Rough figures, taken from calculations and perturbed at random.

[approximate r2SCAN+rVV10 with HSE06 band edges] The VBM of PtSeTe relative to PtTeS for 1L-PtTeS/1L-PtSeTe (remark: unreliable, as it has next to no gap; this method failed a lab check: barrier for holes) is about 1.3 eV.
With the approximate r2SCAN+rVV10 with HSE06 band edges functional, the VBM of PtSeS relative to Mo₀.₅W₀.₅Te₂ for 1L-W₀.₅Mo₀.₅Te₂/1L-PtSeS (remark: this method failed a lab check: barrier for holes) works out to about -1.82 eV.
This section concerns 1L-MoSe₂/1L-InSe (remark: this method failed a lab check: barrier for holes), whose VBM of InSe relative to MoSe₂ in approximate r2SCAN+rVV10 with HSE06 band edges is -0.85 eV.
The approximate r2SCAN+rVV10 with HSE06 band edges value of the VBM of PbI₂ relative to MoTeSe for 1L-MoTeSe/1L-PbI₂ (remark: this method failed a lab check: barrier for holes) is -0.72 eV.
Evaluating the VBM of MoS₂ relative to PtS₂ for 1L-PtS₂/1L-MoS₂ (remark: this method failed a lab check: barrier for holes) with approximate r2SCAN+rVV10 with HSE06 band edges gives about 0.39 eV.
Entry for 1L-Bi₂Se₃/1L-GeSe (remark: unreliable, as it has next to no gap; this method failed a lab check: barrier for holes): approximate r2SCAN+rVV10 with HSE06 band edges VBM of GeSe relative to Bi₂Se₃ = 1.4 eV.
Within the approximate r2SCAN+rVV10 with HSE06 band edges approximation, the VBM of MoSeTe relative to WTeS for 1L-WTeS/1L-MoSeTe (remark: this method failed a lab check: barrier for holes) takes the value about 0.68 eV.
We report the approximate r2SCAN+rVV10 with HSE06 band edges VBM of HfNCl relative to SiH for SiH on HfNCl (remark: this method failed a lab check: barrier for holes) as about -1.6 eV.
The approximate r2SCAN+rVV10 with HSE06 band edges prediction for the VBM of SnS₂ relative to TeO₂ of 1L-TeO₂/1L-SnS₂ (remark: this method failed a lab check: barrier for holes) is about -1.34 eV.
